According to ML-DFT-r2SCAN, the a-SiO2/a-HfO2 interface with Ge–Nd oxide interlayer (cation ratio 75:25) (remark: a learned potential made the glass; this method failed a lab check; the HfO2 is largely crystalline) has a threshold-voltage change (ΔV_TH) of -0.201 V.

According to ML-DFT-r2SCAN, the a-SiO2/a-HfO2 interface with Sr–La oxide interlayer (cation ratio 75:25) (remark: a learned potential made the glass; this method failed a lab check; the HfO2 is largely crystalline) has a threshold-voltage change (ΔV_TH) of -1.059 V.